# Output of a DFT surrogate for materials that may not exist (not first-principles results)

AlVO4 [P2/c], (010) surface by an ML model of the study of adsorption in HSE06+D4 (starting from r2SCAN's structures) → HSE06-D4 Ead of H -1.24 eV
Ti7Si3Mo6Pd6N9 [Cmmm], (101) surface by ML-RPBE → H adsorption energy (RPBE) -0.56 eV